{"compound": "R-3m Ti8C5(0001) on Pnma CaZrO3(100)", "method": "ML-r2SCAN+rVV10", "shortest film–substrate distance [Å]": 1.99}
{"compound": "tetragonal HfO2(101) on top of cubic Ge(110)", "method": "ML-r2SCAN+rVV10", "shortest film–substrate distance [Å]": 1.90}
{"compound": "Fm-3m Rh(110) on C2/m Gd3BiO3(100)", "method": "ML-r2SCAN+rVV10", "shortest film–substrate distance [Å]": 2.18}
{"compound": "tetragonal TlInSe2(100) on top of rock-salt KF(100)", "method": "ML-r2SCAN+rVV10", "shortest film–substrate distance [Å]": 3.19}
{"compound": "rhombohedral Zr3O(0001) on top of tetragonal WB(001)", "method": "ML-r2SCAN+rVV10", "shortest film–substrate distance [Å]": 2.29}
{"compound": "cubic GaAs(110) on top of tetragonal PrOBr(001)", "method": "ML-r2SCAN+rVV10", "shortest film–substrate distance [Å]": 3.55}
{"compound": "tetragonal YSi2(101) on top of cubic BP(110)", "method": "ML-r2SCAN+rVV10", "shortest film–substrate distance [Å]": 2.04}
{"compound": "P63mc MoN(10-10) on Fm-3m PbS(100)", "method": "ML-r2SCAN+rVV10", "shortest film–substrate distance [Å]": 2.39}